## SrSn0.75Ti0.25O3/Ca0.5Pb0.5Zr0.5Hf0.5O3 interface on a (001) K0.5Ag0.5TaO3 substrate
an ML model of a dielectric-dependent hybrid + SOC results
remark: this method failed a lab check
band offset CBM(second layer) − CBM(first layer): 0.66 eV

## Cr5CuSe8 (P-3m1, no. 164)
ML-DFT-HSE06 results
estimated bandgap energy: 0.00 eV

## C16H30Si2 (P-1), at 300 K
ML-DFT-r2SCAN results
isotopically pure lattice thermal conductivity: 1.66 W m⁻¹ K⁻¹

## bilayer MgB2Se6
ML-r2SCAN+rVV10 results
remark: this method failed a lab check
separation energy per unit area: 0.264 J m⁻²

## TiTh2O6 (C2/c, no. 15)
ML-DFT-r2SCAN results
formation energy: -3.82 eV atom⁻¹

## PbB2O2 (Cmm2, no. 35), (111)-oriented surface
ML-DFT-r2SCAN results
work function Φ: 4.09 eV

## AlGaAs (Al content 37.5%)/Zn0.875Mg0.125S0.1875Se0.8125 interface on a (110) Si0.5Ge0.5 substrate
ML-HSE06 + SOC results
remark: this method failed a lab check
band offset CBM(second layer) − CBM(first layer): -0.27 eV

## ZnCdSi2As2P2 (I-4)
ML-DFT-r2SCAN results
remark: without LO-TO splitting
ω_max(Γ): 453 cm⁻¹

## Ga4Zr3Mg4LaSr2 (R-3m, no. 166)
ML-DFT-r2SCAN results
estimated bandgap energy: 0.00 eV

## bilayer ZrTe3
ML-r2SCAN+rVV10 results
remark: this method failed a lab check
separation energy per unit area: 0.376 J m⁻²

## GaAsSb (Sb content 68.75%)/InAsP (P content 62.5%) interface on a (001) InP0.625Sb0.375 substrate
ML-HSE06 + SOC results
remark: this method failed a lab check
band offset CBM(second layer) − CBM(first layer): -0.23 eV

## CuCeGeH (P-3m1, no. 164)
ML-DFT-r2SCAN results
bulk modulus K: 86 GPa

## V2MgO6 (Pbcn, no. 60), N substitutional on O, in the growth that favours it most
ML-r2SCAN with HSE06 band edges results
remark: further charges may be stable
defect formation energy at mid-gap: 3.94 eV

## Zr3Te(100) on a Sb2Te2Se(0001) substrate
ML-r2SCAN+rVV10 results
remark: this method failed a lab check
work of separation per unit area: 1.98 J m⁻²

## CaWO4(101) with a CaNb2O6(100) overlayer, lattice match 2
ML-r2SCAN+rVV10 with HSE06 band edges results
band offset VBM(film) − VBM(substrate): 0.31 eV

## CaK3Si4 (Pnma, no. 62), (010)-oriented surface
ML-DFT-r2SCAN results
surface energy γ: 0.32 J m⁻²

## glassy CoZrSi (atomic ratio Co:Zr:Si = 61:31:8)
ML-DFT-r2SCAN results
remark: a learned potential made the glass
mass per unit volume: 7.70 g/cm^3

## single-layer PtSe2 contacted by Ni(100)
ML-r2SCAN+rVV10 results
unrelaxed W_sep: 1.83 J m⁻²

## CuZnP (F-43m), (100) surface
ML-DFT-r2SCAN results
work function Φ: 4.43 eV

## Nb2NaO4 (Imm2, no. 44)
ML-DFT-r2SCAN results
Drude plasma energy ħΩ_p: 2.31 eV

## amorphous P42Co23Zn19Al16 oxide
ML-r2SCAN+rVV10 results
remark: a learned potential made the glass
formation energy per atom (E_form): -2.40 eV atom⁻¹

## Cr(110) on a ZnGa2O4(001) (spinel structure) substrate
ML-r2SCAN+rVV10 with HSE06 band edges results
Ec − EF at the interface: 0.48 eV

## glassy FeCoZrHf (atomic ratio Fe:Co:Zr:Hf = 74:15:6:5)
ML-DFT-r2SCAN results
remark: a learned potential made the glass
mass per unit volume: 8.30 g/cm^3

## SnGdMgH (P3m1, no. 156), (11-20)-oriented surface
ML-r2SCAN+rVV10 results
IP: 3.90 eV